In place of calculations or measurements, all entries below give a machine-learned model's estimate of what the named method would yield. Some random noise has been added.

For the interstitial detachment energy (cost of moving the added interstitial far from the cluster, all species neutral) for the complex formed when vanadium at an interstitial site joins a vacancy with one Be on neighbouring lattice sites in Ge, the surrogate HSE06 value is about 3.3 eV.
In the case of the Sn_Ge substitutional defect paired with substitutional Ga at nearest-neighbour distance in Ge (Fd-3m), the complex binding energy (sum of the two neutral formation energies minus that of the neutral pair) from surrogate HSE06 is -0.11 eV.
The surrogate HSE06 functional places the neutral-state binding energy for a vacancy on the Si sublattice with substitutional Ba on the Si site as its nearest neighbour in SiGe at about 2.7 eV.
Surrogate HSE06 puts the defect-pair binding energy (all species neutral, positive for attraction) for the F_i defect adjacent to O at an interstitial site in Ge at 1.2 eV.
In the surrogate HSE06 description of the first-neighbour pair formed by the Ga_Ge substitutional defect and the Sc interstitial in SiGe, the pair binding strength (energy by which the neutral pair lies below its separate neutral constituents) is 1.85 eV.
Within the surrogate HSE06 approximation, the trapping energy (energy released when the neutral cluster binds one more neutral interstitial) for a monovacancy with four P substituted in its first shell in Si (Fd-3m) with the Al_i defect attached takes the value 4.1 eV.
The surrogate HSE06 neutral complex binding energy for an extra Zr atom between lattice sites paired with the Ba-on-Ge substitution at nearest-neighbour distance in SiGe (F-43m) is 2.8 eV.
The binding energy (energy released when two neutral defects form a neutral pair) that surrogate HSE06 assigns to the Au_Si substitutional defect paired with an interstitial Cr atom at nearest-neighbour distance in SiGe (F-43m) is 1.5 eV.
In the case of the dopant-decorated vacancy Te3V in Ge with the Al_i defect attached, the interstitial trapping energy (energy before capture minus energy after, neutral charge states throughout) from surrogate HSE06 is 1.52 eV.
